Machine-learning estimates, not calculations

α-Al2O3, Ge_Al-Ni_Al pair | surrogate HSE06 (remark: shallow levels aren't counted) | charge transition level (0/-2) below the conduction band minimum 2.17 eV
monoclinic ZrO2 (space group P21/c), complex of a Fe atom at an interstitial site and a Fe interstitial | surrogate HSE06 (remark: shallow levels aren't counted) | transition level below conduction band (+2/+1) 1.74 eV
wurtzite GaN (space group P63mc), Sb on Ga's site next to Y on Ga's site | ML-estimated HSE06 (remark: shallow levels aren't counted) | +2/+1 transition level relative to the CBM (downward) 0.01 eV
alpha-quartz SiO2 (space group P3221), substitutional N on the O sublattice paired with Sr in place of one Si atom | estimated HSE06 (remark: shallow levels aren't counted) | depth of the -2/-3 level below the CBM 2.01 eV
sinoite (Si2N2O), 1NN complex of S on the O sublattice with the Mg_Si substitutional defect | ML-predicted HSE06 (remark: shallow levels aren't counted) | energy of the 0/-1 transition below the conduction band bottom 4.34 eV
4H-SiC (space group P63mc), single Cr interstitial next to a single F interstitial | surrogate HSE06 (remark: shallow levels aren't counted) | E_C − ε(+1/0) 1.58 eV
h-BN, Zr_B substitutional defect as a nearest neighbour of one Cl atom in an interstitial position | ML-predicted HSE06 (remark: shallow levels aren't counted) | ε(+1/0) measured down from the conduction band edge 3.48 eV
quartz-type GeO2, Fe_Ge-Se_O complex | surrogate HSE06 (remark: shallow levels aren't counted) | transition level below conduction band (+1/0) 3.36 eV
monoclinic HfO2 (space group P21/c), Cu_i-Cu_i pair | surrogate HSE06 (remark: shallow levels aren't counted) | distance of the 0/-2 level below the conduction band 0.56 eV
InGaZnO4 (space group P2/m), N on the O sublattice directly beside substitutional La on the Zn site, an ordered alloy | ML-estimated HSE06 (remark: shallow levels aren't counted) | ε(+5/+3) measured down from the conduction band edge 2.35 eV
rock-salt MgO, Al_Mg substitution next to rhenium substituting for magnesium | estimated HSE06 (remark: shallow levels aren't counted) | -1/-2 transition level relative to the CBM (downward) 0.05 eV